cubic La2ScRuO6(100) (P-43m, no. 215) was studied in ML-r²SCAN, where its surface energy equals 1.38 J/m².